Machine-learning estimates, not calculations

At the ML-predicted r²SCAN+rVV10 level, TaAs2(20-1) (C2/m) on VB2(10-12) (P6/mmm) shows a work of separation (WoS) of 2.98 J/m2.

At the ML-predicted r²SCAN+rVV10 level, Fm-3m Ni(111) on I4/mmm Ca4Bi2O(001) (remark: this method failed a lab check: work of separation) shows a work of separation (WoS) of 1.65 J/m2.

At the ML-predicted r²SCAN+rVV10 level, Ca4P2O(110) (I4/mmm) on Nd2O2Se(01-11) (P-3m1) shows a work of separation (WoS) of 0.8 J/m2.

According to ML-predicted r²SCAN+rVV10, I-42d CuInSe2(110) on P-4m2 AlInP2(112) [zincblende (110)] has a work of separation (WoS) of 1.52 J/m2.

According to ML-predicted r²SCAN+rVV10, Re(0001) on ZrSi2(001) (C49 structure) (remark: this method has passed no lab check, and failed one on pairs that react) has an interfacial cleavage energy of 4.11 J/m2.

At the ML-predicted r²SCAN+rVV10 level, DyH2(110) (Fm-3m) on Ti6O(0001) (P-31c) shows a work of separation (WoS) of 2.2 J/m2.

At the ML-predicted r²SCAN+rVV10 level, Co(0001) (P63/mmc) on SrZrN2(10-14) (R-3m) (remark: this method failed a lab check: work of separation) shows a work of separation (WoS) of 1.18 J/m2.

According to ML-predicted r²SCAN+rVV10, Pt(111) (Fm-3m) on CuRhO2(10-14) (R-3m) (remark: this method failed a lab check: work of separation) has a work of separation (WoS) of 2.15 J/m2.